Q: What does ML-r2SCAN give for CaY5Cd6 [Immm, #71]?
A: The highest plasma frequency is 3.75 eV.

Q: What does ML-r2SCAN give for MgFe3Ge3Rh2 [P222_1, #17]?
A: The interband ε2 (0.5 eV) is 51.

Q: What does ML-r2SCAN give for SrSc(AlO3)2 [R-3, #148]?
A: The interband ε2 (3 eV) is 0.150.

Q: What does ML-r²SCAN+rVV10 give for Al3Sc(111) on top of bixbyite-structured Y2O3(110)?
A: The spacing is 2.18 Å.

Task: estimate the ML-r²SCAN with HSE06 band edges result for Yb3Ge5/β-Ga2O3(010) (remark: this method failed a lab check).
Answer: hole barrier 3.98 eV

Q: What does ML-r²SCAN+rVV10 with HSE06 band edges give for a S antisite on the Se site (S_Se) in ordered CdSe0.75S0.25 [Pmm2, #25] (at the chemical potential limit most favorable to the defect) (remark: further charges may be stable)?
A: The formation energy with Fermi level at valence band top (charge 0) is -0.02 eV.

Task: estimate the ML-r2SCAN result for MnNi2RuN [P4/mmm, #123].
Answer: interband ε2 (2 eV) 22.9

Task: estimate the ML-r²SCAN+U result for Ni2MnPtO8 [P2/m, #10].
Answer: states at the Fermi level 0.279 per eV per atom

Task: estimate the ML-r2SCAN result for Zr2SGa2 [P1, #1].
Answer: highest plasma frequency 2.41 eV

Q: What does ML-r2SCAN give for Mo6ONi [I4/mmm]?
A: The elastic constant (C44) is 100.2 GPa.

Q: What does ML-r2SCAN give for Y3Pt4Si2 [C2/m]?
A: The interband ε2 (0.75 eV) is 50.2.

Task: estimate the ML-r²SCAN+rVV10 result for C22H24SbN14O6 [P-1].
Answer: density 1.74 g/cm³